## triclinic TlBaRhSi3O9 [P-1, No. 2]
ML-r2SCAN meta-GGA results
estimated band gap: 2.2 eV

## cubic K2TlInCl6 [Fm-3m, No. 225]
ML-r²SCAN+rVV10 results
estimated band gap: 3.0 eV